Calculated results with some random noise added

At the approximate HSE06 level, yttrium replacing hafnium next to aluminum replacing hafnium (YHf–AlHf) in orthorhombic HfO₂ (Pca2₁) shows an E_b (positive = bound) for neutral pair from neutral constituents of 1.17 eV.